ML-DFT-r2SCAN gives Ir$_5$Mg$_2$P$_2$Zn in P4/mbm, No. 127 a minimum plasma frequency of 2.56 eV. ML-r²SCAN and r²SCAN+rVV10 gives CuGeSe3 in C2/m an ionic contribution to the dielectric constant of 1.71. ML-DFT-r2SCAN predicts that Ca$_3$F$_4$Mg in P$\bar{3}$m1, No. 164 has a Drude plasma energy (maximum over directions) of 3.51 eV. ML-DFT-r2SCAN gives Au$_3$STe in P$\bar{1}$, No. 2 an elastic tensor component C$_{11}$ of 60 GPa.